Machine-learning estimates, not calculations

At the ML-predicted r²SCAN+rVV10 level, TaIr3(111) (Pm-3m) with an In(110) (I4/mmm) overlayer shows a work of separation of 2.95 J/m². At the ML-predicted r²SCAN+rVV10 level, Pm-3m ThTe(110) on Pm-3n Nb3Au(100) shows a work of separation of 2.57 J/m². According to ML-predicted r²SCAN+rVV10, I4/mmm SrGa4(101) on I4/mmm Ca2ZnN2(001) (remark: this method failed a lab check: work of separation) has a work of separation of 1.2 J/m². According to ML-predicted r²SCAN+rVV10, Ag2BaSnS4(100) (I222) with a BaCl2(001) (Pnma) overlayer has a work of separation of 0.42 J/m². At the ML-predicted r²SCAN+rVV10 level, MgCu2(100) (Fd-3m) with a Nb3Se4(11-20) (P6_3/m) overlayer shows a work of separation of 1.15 J/m². According to ML-predicted r²SCAN+rVV10, P63/mmc Ti2AlC(0001) on Fm-3m CaF2(110) (remark: this method failed a lab check: work of separation) has a work of separation of 0.92 J/m². According to ML-predicted r²SCAN+rVV10, ZnS(110) (F-43m) with a C(100) (Fd-3m) overlayer has a work of separation of 2.45 J/m². At the ML-predicted r²SCAN+rVV10 level, BaWO4(001) (I4_1/a) with a SiO2(001) (P4_12_12) overlayer shows a work of separation of 1.75 J/m².